ML-r2SCAN+rVV10 with HSE06 band edges predicts that the Ru (10$\bar{1}$0)/monolayer GaSe contact (remark: this method failed a lab check) has an n-type barrier height of 1.0 eV.

ML-r2SCAN+rVV10 with HSE06 band edges gives CoAl (110)/Mg-ended cubic perovskite-structured KMgF$_{3}$ (001) an n-type barrier height of 4.5 eV.

ML-r2SCAN+rVV10 predicts that GaAl4As5 (I-4) (temperature: 300) has an isotropic average of the lattice thermal conductivity tensor at room temperature without isotopic disorder (phonon Boltzmann equation, r2SCAN meta-GGA) of 48 W/m-K.

ML-HSE06 gives amorphous Ge$_{14}$As$_{11}$Se$_{75}$ (remark: a learned potential made the glass) a predicted band gap excluding tail states of 2.3 eV.

ML-r2SCAN with HSE06's shift predicts that amorphous (La$_{2}$O$_{3}$)$_{0.447}$(HfO$_{2}$)$_{0.374}$(Ta$_{2}$O$_{5}$)$_{0.179}$ (remark: a learned potential made the glass; this method failed a lab check) has a predicted E$_{Tauc}$ of 5.2 eV.

ML-r²SCAN gives La$_{3}$ScSe$_{6}$ (R$\bar{3}$) an ion-clamped dielectric constant (r²SCAN) of 6.3.

ML-r²SCAN gives AgZnGaF$_{6}$ (P$\bar{3}$1c) (remark: without LO-TO splitting) a highest-frequency Γ mode without LO–TO splitting of 525 1/cm.

ML-r²SCAN gives Y$_{5}$RhZn$_{4}$ (P4/mmm) a formation energy from the elements of -0.5 eV per atom.

ML-HSE06+D3 gives In$_{8}$O$_{9}$(OH)$_{6}$ (C2) a predicted bandgap of 3.2 eV.

ML-r²SCAN predicts that RbTa$_{14}$Nb$_{8}$Bi$_{4}$ (P4/mmm) has a G of 28 GPa.

ML-r2SCAN with HSE06 band edges predicts that S on the Hg site (S$_{Hg}$) in Gd$_{2}$HgS$_{4}$ (Fd$\bar{3}$m) (remark: further charges may be stable) has a (0/−) thermodynamic transition level above the valence band edge of 1.1 eV.

ML-r²SCAN predicts that La$_{2}$Ru$_{2}$Cu (Immm) has an electron-phonon resistivity at 300 K of 51 μΩ cm.

ML-r2SCAN with HSE06 band edges predicts that interstitial C (C_i) in rhombohedral CuMgO2 (R-3m) (under the most favorable growth conditions for the defect) (remark: further charges may be stable) has a formation energy ΔE$_{f}$ with the Fermi level at the center of the bandgap of 6.5 eV.

ML-r²SCAN predicts that Yb$_{3}$AsN (Pnma) has a bulk modulus of 71 GPa.

ML-r²SCAN predicts that Ca$_{15}$Ga$_{5}$Pd$_{6}$Ru$_{9}$ (C2) has a G of 28 GPa.

ML-r²SCAN gives the (20$\bar{1}$) surface of holmium oxysulfate (Ho$_{2}$O$_{2}$(SO$_{4}$)) (C2/c) a surface formation energy of 0.8 J/m2.

ML-r²SCAN gives the (111) surface of ZrRuIr$_{2}$ (P4/mmm) a surface formation energy of 2.4 J/m2.

ML-HSE06 predicts that a Si vacancy (V$_{Si}$) in BiSiBO$_{5}$ (P3$_{1}$) (remark: further charges may be stable) has a (+/0) thermodynamic transition level above the valence band edge of 1.3 eV.

ML-r2SCAN+rVV10 gives the (112) surface of cesium tellurium iodide (Cs$_{2}$TeI$_{6}$) (P4/mnc) (from the bulk band edges) a VBM depth below vacuum of 6.0 eV.

ML-HSE06 gives amorphous Si$_{12}$As$_{27}$S$_{61}$ (remark: a learned potential made the glass) a predicted band gap excluding tail states of 3.0 eV.

ML-PBE0 predicts that Al$_{2}$SiO$_{5}$ (P$\bar{4}$2$_{1}$m) (remark: without LO-TO splitting) has a highest-frequency Γ mode without LO–TO splitting of 1079 1/cm.

ML-r2SCAN on a learned potential's paths gives C diffusion via vacancies in Nd$_{16}$C$_{2}$O$_{23}$ (P1) (ion charge: 3, path: the easiest) a migration barrier of 2.2 eV.

ML-r²SCAN predicts that a dilute S solute in gold (Au) has a solution energy relative to the elemental solute of 1.4 eV.

ML-LDA gives Sc$_{7}$PtS$_{5}$ (Cmcm) a formation energy from the elements of -1.9 eV per atom.

ML-HSE06 gives ScO(NO$_{3}$) (Pcca) an electronic part of the relative permittivity (ε$_{el}$) of 3.1.

ML-r²SCAN predicts that the (010) surface of Na$_{3}$GaO$_{3}$ (C2/m) has a surface formation energy of 0.7 J/m2.

ML-r²SCAN predicts that GaPOSe$_{3}$ (P1) has a G of 16 GPa.

ML-r²SCAN gives Ca$_{6}$Mn$_{3}$Zn (P2$_{1}$/m) a plasma energy of 1.6 eV.

ML-PBEsol predicts that YFe4Al8 (I4/mmm) has an electron-phonon resistivity at 300 K of 24 μΩ cm.

ML-r2SCAN and r2SCAN+rVV10 predicts that BaLaAgSe$_{3}$ (Pnma) has an electronic part of the relative permittivity (ε$_{el}$) of 6.5.

ML-r²SCAN predicts that Hf8O13Se3 (P1) has a predicted bandgap of 2.5 eV.

ML-r²SCAN predicts that KNaGeTe$_{3}$ (C2/c) (temperature: 300) has an isotropic average of the lattice thermal conductivity tensor at room temperature without isotopic disorder (phonon Boltzmann equation, r2SCAN meta-GGA) of 0.4 W/m-K.